# Output of a DFT surrogate

| Formula | Symmetry | Method | Result |
|---|---|---|---|
| Ra7Ce2Fe6O20 | P-1 | ML-r2SCAN+U | mean linear thermal expansion at 300 K 12.1 ppm/K |
| Cs2Sn2Se3 | P2_13 | ML-r2SCAN, quasi-harmonic to first order | mean linear thermal expansion at 300 K by r2SCAN 29.2 10⁻⁶/K |
| Ta3Nb2Si4 | P41212 | ML-r2SCAN, quasi-harmonic to first order | mean linear thermal expansion at 300 K by r2SCAN 6.7 10⁻⁶/K |
| Ba3InN | P-1 | ML-r2SCAN | mean linear thermal expansion at 300 K 17.3 ppm/K |